Properties predicted by machine learning for real and hypothetical materials:

compound & symmetry & case & theory & remark & result \\
\hline
Gd$_2$Si & I4/mcm & gadolinium diffusing interstitially, path: the easiest & ML-r2SCAN on a learned potential's paths & - & migration barrier 0.34 eV \\
CsLiZnTe$_2$ & I-4m2 & vacant zinc site & ML-HSE06 & further charges may be stable & transition level above valence band (+1/0) 0.19 eV \\
La$_3$RhSn(101) surface & Pnma & - & ML-r²SCAN & - & work function 2.81 eV \\
NiFe & P4/mmm & neutral Ni vacancy, Ni-rich & ML-r²SCAN & - & defect formation energy 1.91 eV \\
C$_{10}$H$_{10}$BN$_2$O$_6$P$_2$ & P-1 & - & ML-r2SCAN+rVV10 & - & mean electron mass 6.7 electron masses \\
Sr$_{0.5}$Pb$_{0.5}$Hf$_{0.5}$Ti$_{0.5}$O$_3$/PbGe$_{0.75}$Zr$_{0.25}$O$_3$ interface, (001) orientation, at the in-plane lattice constant of SrTiO$_3$ & - & - & an ML model of a dielectric-dependent hybrid + SOC & this method failed a lab check & electron barrier from the first layer into the second -0.38 eV \\
SrCa$_2$Ti$_2$W$_3$O$_{16}$ & P-1 & T/K = 300 & ML-r²SCAN & - & isotopically pure lattice thermal conductivity 2.00 W/(m K) \\
C$_7$H$_4$O$_2$ClF & P-1 & - & ML-HSE06 & - & predicted band gap 3.94 eV \\
LiTi$_2$N$_3$ & P-3m1 & neutral vacant nitrogen site, N-rich & ML-r²SCAN & - & defect formation energy 2.20 eV \\
amorphous Si41P40Co19 & - & - & ML-r²SCAN & a learned potential made the glass; the modulus is about 15% above a fully relaxed glass's & Young's modulus 111 GPa \\
Mg$_2$BN$_2$Cl & P-1 & magnesium antisite on the chlorine site & ML-HSE06 & further charges may be stable & transition level above valence band (0/-1) 3.64 eV \\
orthorhombic MgGeN$_2$(010)/orthorhombic BaPdS$_2$(010) & - & - & ML-r2SCAN+rVV10 & this method failed a lab check & work of separation 0.77 J/m² \\
Si/Ga$_{0.5625}$Al$_{0.4375}$As interface, (110) orientation, at the in-plane lattice constant of Ge & - & - & ML-HSE06 + SOC & this method failed a lab check & electron barrier from the first layer into the second 0.70 eV \\
LiAcP$_2$S$_6$ & P-31c & - & ML-r2SCAN+rVV10 & - & hole mass 1.86 m_e \\
LiMnP & Pnma & - & ML-r²SCAN & - & mean lattice thermal conductivity with one isotope of each element at 300 K by the Boltzmann equation in r2SCAN 7.2 W/(m K) \\
Ba$_2$CdTeSe$_2$ & P6$_3$mc & - & ML-r2SCAN+rVV10 & - & energy of formation -1.75 eV per atom \\